Mn$_{2}$SiNi$_{3}$Sn$_{2}$Rh$_{13}$ in I$\bar{4}$, no. 82 | ML-r2SCAN | formation energy per atom: -0.27 eV atom⁻¹